At the ML-r2SCAN level, Zr₈Ni₃Ag (P4/mmm) shows an elastic modulus c44 of 59.2 GPa.
According to ML-r2SCAN, Ni2C (Pnnm) has a lowest unscreened intraband plasma energy over electric-field directions of 3.70 eV.
According to ML-r²SCAN+U, ScCr₂TiO₆ (R3) has a hole effective mass in the ab plane of 9.5 m_0.
According to ML-r2SCAN, SrAuF₆ (P1̄) has a valence-band density-of-states effective mass of 16.3 m_0.
According to ML-r²SCAN+SOC, RbSe3 (Pc) has a r2SCAN+SOC band gap of 1.06 eV.
According to ML-r2SCAN, Ag5S4 (I-42m) has an elastic modulus c12 of 54 GPa.
According to ML-r2SCAN, La₆Au₅In (Immm) has an estimated band gap with SOC of 0.00 eV.
According to ML-r²SCAN+rVV10 and r²SCAN, Ag₂SnSe₃ (Cmc2₁) has a maximum longitudinal piezoelectric voltage coefficient g33* of 67 mV m/N.
At the ML-r2SCAN level, LaRhPdLi (P6̄m2) shows a R at λ = 450 nm of 52.1 %.
According to ML-r2SCAN, LaGa2Sn3 (P6/mmm) has a ratio of absorption cross-section to particle volume for a small sphere suspended in water at wavelengths of 400 to 700 nm of 9.6 μm²/μm³.
According to ML-r2SCAN, Mg₁₁V₆O₂₆ (P1̄) has a Poisson ratio of 0.279.
According to ML-r2SCAN, Mn3F4 (P63/m) has a κph,min of 0.95 W/(m K).